| Compound | Symmetry | Functional | Formation energy [eV atom⁻¹] |
|---|---|---|---|
| Sr2NiZn | R3m | ML-r2SCAN+rVV10 | -0.12 |
| KNa3(SeO3)2 | C2/m | ML-r2SCAN meta-GGA | -1.53 |
| Ta24Cu7RuO48 | P1 | ML-r2SCAN+U | -2.52 |
| HfTiNb2 | F-43m | ML-r2SCAN meta-GGA | 0.09 |